Ba2Al4Ga3Ge (space group Cmmm); ML-DFT-r2SCAN; width of hyperbolic range 0.013 eV
BaPdGa (space group Pnma); ML-DFT-r2SCAN; width of hyperbolic range 0.000 eV
V10P4PtO2 (space group P312); ML-DFT-r2SCAN; width of hyperbolic range 0.000 eV
YCu3Si (space group P4mm); ML-DFT-r2SCAN; width of hyperbolic range 0.000 eV